formula & space group & method & predicted energy band gap [eV] \\
\hline
BeCd2O3 & No. 4 & ML-DFT (r2SCAN) & 1.06 \\
GaIn4Si & No. 12 & ML-DFT (r2SCAN) & 0.00 \\